Machine-learning estimates, not calculations

NaCl (110) with a CoAl (110) overlayer by ML-r2SCAN+rVV10 (remark: this method failed a lab check: a work of adhesion's change between two substrates) → interfacial work of separation 0.47 J m-2
CdCN2 (01-12)/SnSe (100) (Pnma) stack by ML-r2SCAN+rVV10 → interfacial work of separation 0.42 J m-2